Output of a DFT surrogate for known or invented materials (not first-principles results).

According to ML-DFT-r2SCAN, EuRhAl4Si2 (P4/mmm) has an interband ε2 (3 eV) of 16.7.
At the ML-r2SCAN+rVV10 level, InTeS (#8) shows a mean sound speed of 1.80 km/s.
According to ML-DFT-r2SCAN, Gd2Mg3Cu3Ir4Pt6 (P-1) has a width of hyperbolic range of 0.000 eV.
According to ML-r2SCAN and HSE06, Eu₇HoO₁₂ (#24) has a largest thickness coupling k2 of 0.00 %.